Estimated by a model fitted to DFT

a film of cubic YPt3 (110) on cubic ZnFe2O4 (110) was studied in ML-r2SCAN+rVV10 (remark: this method failed a lab check: work of separation), where its work of separation (WoS) equals 2.26 J/m2.
Within ML-r2SCAN+rVV10, a film of trigonal CaMg2Bi2 (0001) on hexagonal MoTe2 (0001) is found to have a work of separation (WoS) of 0.38 J/m2.
I41md NbP(101) on Fm-3m SnTe(111) was studied in ML-r2SCAN+rVV10 (remark: this method failed a lab check: work of separation), where its work of separation (WoS) equals 1.13 J/m2.
a film of tetragonal MnPt (101) on hexagonal Ru (0001) was studied in ML-r2SCAN+rVV10, where its work of separation (WoS) equals 4.63 J/m2.
P4mm PbTiO3(100) on P63mc ZnS(10-10) [4H polytype] was studied in ML-r2SCAN+rVV10, where its work of separation (WoS) equals 0.84 J/m2.
a film of hexagonal Ru (0001) on hexagonal Hf (0001) was studied in ML-r2SCAN+rVV10, where its work of separation (WoS) equals 5.6 J/m2.
Within ML-r2SCAN+rVV10, P6/mmm YSi2(11-20) on Fm-3m KCl(110) (remark: this method failed a lab check: work of separation) is found to have a work of separation (WoS) of 0.32 J/m2.
Within ML-r2SCAN+rVV10, R-3c NdAlO3(01-12) on Cmce Bi2TeO6(010) is found to have a work of separation (WoS) of 2.08 J/m2.
Within ML-r2SCAN+rVV10, a film of cubic Ge (111) on tetragonal AgLaOS (001) is found to have a work of separation (WoS) of 1.26 J/m2.
a film of cubic ZrRu (110) on tetragonal V5Si3 (110) was studied in ML-r2SCAN+rVV10, where its work of separation (WoS) equals 4.36 J/m2.
Within ML-r2SCAN+rVV10, a film of rhombohedral As (0001) on tetragonal IrO2 (110) is found to have a work of separation (WoS) of 1.26 J/m2.
Be (0001) on MgWO4 (010) was studied in ML-r2SCAN+rVV10 (remark: this method failed a lab check: a work of adhesion's change between two substrates), where its interfacial cleavage energy equals 0.52 J/m2.
a film of cubic CoSi (111) on cubic Al (111) was studied in ML-r2SCAN+rVV10, where its work of separation (WoS) equals 3.58 J/m2.
Within ML-r2SCAN+rVV10, a film of cubic Cr (110) on rhombohedral Sb (0001) is found to have a work of separation (WoS) of 1.6 J/m2.
Within ML-r2SCAN+rVV10, a film of tetragonal Hf2Si (101) on hexagonal Ti2AlC (0001) is found to have a work of separation (WoS) of 3.83 J/m2.
a film of cubic LaMg (110) on tetragonal CaGeN2 (001) was studied in ML-r2SCAN+rVV10 (remark: this method failed a lab check: work of separation), where its work of separation (WoS) equals 2.63 J/m2.
a film of tetragonal Nb5Ge3 (110) on orthorhombic V2C (110) was studied in ML-r2SCAN+rVV10, where its work of separation (WoS) equals 4.77 J/m2.
P4/mmm TiAl(110) on P42/nmc ZrO2(001) was studied in ML-r2SCAN+rVV10 (remark: this method failed a lab check: work of separation), where its work of separation (WoS) equals 1.71 J/m2.
Ti(0001) on B-ended TiB2(0001) (aluminium diboride structure) was studied in ML-r2SCAN+rVV10 (remark: this method has passed no lab check, and failed one on pairs that react), where its interfacial cleavage energy equals 8.33 J/m2.
Within ML-r2SCAN+rVV10, a film of cubic HfW2 (110) on orthorhombic GaO2H (100) (remark: this method failed a lab check: work of separation) is found to have a work of separation (WoS) of 2.47 J/m2.
Within ML-r2SCAN+rVV10, Fddd TiSi2(111) on P63/mmc Ti(0001) is found to have a work of separation (WoS) of 3.88 J/m2.
a film of tetragonal Ta2Si (112) on cubic ZrIr3 (111) was studied in ML-r2SCAN+rVV10, where its work of separation (WoS) equals 5 J/m2.
Fm-3m ScS(100) on Fm-3m Cs2ZrCl6(100) was studied in ML-r2SCAN+rVV10 (remark: this method failed a lab check: work of separation), where its work of separation (WoS) equals 0.2 J/m2.
a film of orthorhombic Y3Ge5 (010) on orthorhombic RuB2 (001) was studied in ML-r2SCAN+rVV10, where its work of separation (WoS) equals 3.23 J/m2.